Throughout this document, values are a machine-learned model's estimates of what the named functional would produce, not calculations or measurements. Some random noise has been added.

Turning to H on O's site next to Zr on Hf's site in monoclinic HfO2 (P21/c), the surrogate hybrid DFT (HSE06) binding energy (positive if they attract) (between neutral defects) amounts to 0.3 eV.
Next is the YGe/Ge(100) heterointerface hosting Ga on the Ge sublattice (remark: an idealized interface), where surrogate DFT (r2SCAN) puts the segregation energy per atom (most stable interface position minus a position inside the semiconductor) at about -0.9 eV.
When Ba on Ge's site next to interstitial H in alpha-quartz GeO2 (P3121) is treated with surrogate hybrid DFT (HSE06), the binding energy (positive if they attract) (between neutral defects) is 5.2 eV.
System: LaInO3(100) covered first with H at 7.4 atoms per nm² and then with V(110) (remark: not checked against measurements); functional: surrogate DFT (r2SCAN); relaxed work of separation (cost per unit area of detaching the film, with the impurity on the more favourable face): about 2.3 J/m^2.
If you need the best-site segregation energy (interface minus semiconductor interior) for interstitial Mo located at the Si(100)/BaGe6 (relaxed from COD 4341768) boundary (remark: an idealized interface), surrogate DFT (r2SCAN) gives about -1.83 eV.
At the surrogate hybrid DFT (HSE06) level, the interstitial detachment energy (cost of moving the added interstitial far from the cluster, all species neutral) for a monovacancy with one P substituted in its first shell in diamond cubic Si after capturing an extra Ag atom between lattice sites is about 4.5 eV.
Surrogate DFT (r2SCAN) | substitutional Ge on the Si site at the boundary between Si(110) and a film of Ta (bcc) (remark: an idealized interface) | interface segregation energy | 0.1 eV
Here the association energy (> 0 is attractive) for neutral defects for a pair made of a lanthanum substitutional on boron and a palladium interstitial defect (La_B–Pd_i) in BN (boron nitride) (F-43m) is given by surrogate hybrid DFT (HSE06) as about 1.2 eV.
